formula  symmetry  method  remark  result
amorphous Pb₀.₆₄Si₀.₂₅Zr₀.₁₁Ox  -  ML-DFT (r2SCAN)  a learned potential made the glass  static dielectric constant 17.3
AgCdGaSe₃  Cm  ML-DFT (r2SCAN)  -  mean linear thermal expansion at 300 K 5.4 ppm/K
argon (100)/CZTS (100) heterojunction  -  ML-r2SCAN+rVV10 with HSE06 band edges  -  valence offset (film less substrate) -4.57 eV
SrGa₂O₄  P3̄m1  ML-r2SCANh  -  estimated band gap 3.70 eV